Estimates, from a fitted model

Columns: ML-estimated band gap [electron-volts]; ML-estimated Debye temperature [K]; ML-estimated thermal conductivity [W/m·K]; ML-estimated rigidity modulus [GPa]; ML-estimated highest optical phonon frequency [cm⁻¹]
Cs2Pt2.88P0.12Se4 1.62 109 1.06 7.6 300
CdS0.2Te0.8 (F-43m, cubic) 1.48 163 2.06 15 260
CuCON0.96S0.04 3.91 213 1.66 8 2400
H3 O7 Si2 Yb1 4.50 478 4.00 42 2300
Na2 Se4 Sr1 Zr1 2.48 227 1.39 20 240
Rb2Sn0.85Te0.15Cl6 3.44 155 0.72 6.5 320
Li2 O17 Si8 8.39 642 3.41 49 1200
TlAl0.97Ga0.03O2 3.65 284 2.46 32 830